Learned estimates of DFT results for possibly hypothetical materials

* a-Ga0.6Y0.4O1.186N0.209: ML-r²SCAN (remark: a learned potential made the glass) static relative permittivity 15
* amorphous Ge24Ag6S70: ML-r²SCAN (remark: a learned potential made the glass) static relative permittivity 8
* amorphous Si55Hf28Pt17 oxide: ML-r²SCAN (remark: a learned potential made the glass) static relative permittivity 7.4
* amorphous 86.9In2O3-7.5ZnO-5.6SnO2 (mol%): ML-r²SCAN (remark: a learned potential made the glass) static relative permittivity 16
* a-W0.9Zr0.1O1.105N1.197: ML-r²SCAN (remark: a learned potential made the glass) static relative permittivity 19
* amorphous Zn54Sn37Zr9 oxide: ML-r²SCAN (remark: a learned potential made the glass) static relative permittivity 15
* a-Si33H22B35N10 (mass density 2.011 g cm⁻³): ML-r²SCAN (remark: a learned potential made the glass) static relative permittivity 13
* a-Zr0.55Al0.31Hf0.14O1.71N0.09: ML-r²SCAN (remark: a learned potential made the glass) static relative permittivity 19
* amorphous Zn65In27Al8 oxide: ML-r²SCAN (remark: a learned potential made the glass) static relative permittivity 13
* amorphous 47.1Al2O3–30.9ZrO2–22.1HfO2 (mol%): ML-r²SCAN (remark: a learned potential made the glass) static relative permittivity 13
* a-Al0.59Sc0.24Si0.12Hf0.05O1.469N0.077: ML-r²SCAN (remark: a learned potential made the glass) static relative permittivity 11
* a-B0.33Si0.26La0.25Al0.16O0.781N0.566: ML-r²SCAN (remark: a learned potential made the glass) static relative permittivity 12